Properties predicted by machine learning (not simulated directly):

| Compound | Symmetry | Method | Remark | Maximum zone-center phonon frequency (no LO-TO splitting) [cm⁻¹] |
|---|---|---|---|---|
| OS3Si2 | R-3 | ML-DFT-r2SCAN | without LO-TO splitting | 972 |
| MnSr3Zn6 | P-3m1 | ML-DFT-r2SCAN | without LO-TO splitting | 198 |
| IrMgO3 | R-3 | ML-DFT-r2SCAN | without LO-TO splitting | 656 |
| scheelite-type O4RbRe | - | ML-r²SCANh | without LO-TO splitting | 1007 |
| O6RuY3 | Cmc21 | ML-DFT-r2SCAN | without LO-TO splitting | 655 |
| GdVO4 | I41/amd | ML-DFT-HSE06 | without LO-TO splitting | 919 |
| Al2Ba2SSe4 | P-3m1 | ML-r²SCAN+rVV10 | without LO-TO splitting | 493 |
| OSbYZn | P4/nmm | ML-DFT-r2SCAN | without LO-TO splitting | 460 |
| AlCuSiTe4 | P4212 | ML-r²SCAN+rVV10 | without LO-TO splitting | 380 |
| As2Ca2Cr3O2 | I4/mmm | ML-DFT-r2SCAN | without LO-TO splitting | 500 |
| Bi2Cu2O5 | Pna21 | ML-PBEsol+U | without LO-TO splitting | 614 |
| BiKTe2 | I41/amd | ML-r²SCAN+rVV10 | without LO-TO splitting | 134 |
| AuNi3P8 | R-3 | ML-DFT-r2SCAN | without LO-TO splitting | 444 |
| SrSn2S3 | P21/m | ML-r²SCAN+rVV10 | without LO-TO splitting | 294 |
| O7Sb2Sr2 | Fd-3m | ML-DFT-HSE06 | without LO-TO splitting | 779 |
| BC4Cu3 | Cmmm | ML-DFT-r2SCAN | without LO-TO splitting | 1551 |
| PtSn4Y | Cmcm | ML-DFT-r2SCAN | without LO-TO splitting | 183 |
| K3Lu2O14Sb3Zn2 | Cc | ML-r²SCANh | without LO-TO splitting | 764 |
| Fe2MgO6Sb | P1 | ML-DFT-r2SCAN | without LO-TO splitting | 670 |
| Ca5OTe4 | Immm | ML-r²SCAN+rVV10 | without LO-TO splitting | 355 |
| AsCuF7 | Imma | ML-DFT-r2SCAN | without LO-TO splitting | 764 |
| H12Mg3Rh2 | P-3 | ML-DFT-r2SCAN | without LO-TO splitting | 2209 |
| Te5Ti2W3 | R-3m | ML-DFT-r2SCAN | without LO-TO splitting | 262 |
| BaF7Zn2 | Cmmm | ML-DFT-r2SCAN | without LO-TO splitting | 471 |
| Hf2Mo4N | Fd-3m | ML-DFT-r2SCAN | without LO-TO splitting | 518 |
| Au3BiO3SbSrTa | Pmm2 | ML-r²SCAN+U | without LO-TO splitting | 665 |
| ClCo2La2 | P63/mmc | ML-DFT-r2SCAN | without LO-TO splitting | 260 |
| CsGdHgSe3 | Cmcm | ML-r²SCAN+rVV10 | without LO-TO splitting | 193 |
| Cu4Y3Zn2 | C2/m | ML-DFT-r2SCAN | without LO-TO splitting | 224 |
| Fe3Mn6MoO18Ta2 | P21/c | ML-r²SCAN+U | without LO-TO splitting | 783 |
| Cd3O2Cl2 | P21/c | ML-DFT-r2SCAN | without LO-TO splitting | 521 |
| Ni7O10Sc2 | P-1 | ML-r²SCAN+U | without LO-TO splitting | 597 |